Formula  Space group  Method  Result
Ba5Y4S11  Pmn21  ML-r2SCAN+rVV10 and HSE06  ε<sub>ionic</sub> 9.8
Ca<sub>2</sub>Y<sub>2</sub>Sn<sub>4</sub>PdPt  Immm, no. 71  ML-r²SCAN  electronic density of states at the Fermi level N(E<sub>F</sub>) 0.435 per eV per atom